Formula, Symmetry, Method, Real relative permittivity (n² − k²) at 633 nm
Nb₃Pt₂Re intermetallic, P4/mmm, ML-r²SCAN, -3.8